Crystal & Space group & System & Functional & Remark & Result \\
\hline
a-S-Ge-Si (11 at.% Ge and 6 at.% Si, balance S) & - & - & ML-r2SCAN+D3 & a learned potential made the glass & predicted E$_g$ excluding tail states 2.50 eV \\
Nb3Pt on amorphous HfSiO4 with 4.5 O/nm² between them & - & - & ML-DFT (r2SCAN) & a learned potential made the glass & ideal work of separation with unrelaxed surfaces 1.96 J/m^2 \\
F$\bar{4}$3m AlSb(110) with a P4/mcc TaTe$_4$(110) overlayer & - & - & ML-r2SCAN+rVV10 with HSE06 band edges & this method failed a lab check & Schottky barrier to the conduction band 1.11 eV \\
Th$_3$SnO$_8$ & P$\bar{4}$m2 & - & ML-hybrid DFT (HSE06) & - & heat of formation -3.36 eV atom⁻¹ \\
half-Heusler PbPtZr & - & at 300 K & ML-DFT (r2SCAN) & - & isotopically pure lattice thermal conductivity 12.0 W m⁻¹ K⁻¹ \\
AgNbO$_3$/YSc$_{0.25}$Lu$_{0.75}$O$_3$ interface, coherently strained to (001)-oriented NaTa$_{0.5}$Sb$_{0.5}$O$_3$ & - & - & an ML model of a dielectric-dependent hybrid with spin–orbit coupling & this method failed a lab check & band offset CBM(second layer) − CBM(first layer) 3.95 eV \\
a-Te-S-Ge-Zr (25 at.% S, 18 at.% Ge and 15 at.% Zr, balance Te) & - & - & ML-r2SCAN+rVV10 & a learned potential made the glass & elastic modulus (E) 25.9 GPa \\
Ta2Si on GaN(000-1) & - & - & ML-r2SCAN with HSE06 band edges & this method failed a lab check & Schottky barrier to the conduction band 0.44 eV \\
Hg$_3$Bi$_2$Se$_2$Cl$_8$ & P3$_2$21 & - & ML-r2SCAN and r2SCAN+rVV10 & - & ion-clamped dielectric constant 4.84 \\
MnNdN$_2$ & Pmmn & - & ML-r2SCAN+rVV10 & - & isotope-pure κ$_{ph}$ at T = 300 K, averaged over directions (BTE, r2SCAN) 11.2 W m⁻¹ K⁻¹ \\
Bi$_7$Mg$_2$ & R$\bar{3}$m & - & ML-DFT (r2SCAN) & - & heat of formation -0.01 eV atom⁻¹ \\
GaS & P$\bar{6}$m2 & substitutional chlorine on the sulfur site & ML-r2SCAN+rVV10 with HSE06 band edges & further charges may be stable & transition level ε(+/0) measured from the VBM 1.62 eV \\
In$_3$BiS$_6$ & P2$_1$/m & indium interstitial & ML-r2SCAN+rVV10 with HSE06 band edges & further charges may be stable & transition level ε(+/0) measured from the VBM 2.23 eV \\
amorphous Ni oxynitride with 68% N & - & - & ML-DFT (r2SCAN) & a learned potential made the glass & dielectric constant κ (static) 15.9 \\
Zr-doped Ir at 400 K & - & - & ML-DFT (r2SCAN) & - & grain boundary segregation free energy -0.81 eV \\
Mn$_2$CaS$_2$ & C2/m & manganese vacancy & ML-r2SCAN with HSE06 band edges & further charges may be stable & transition level ε(0/-) measured from the VBM 0.72 eV \\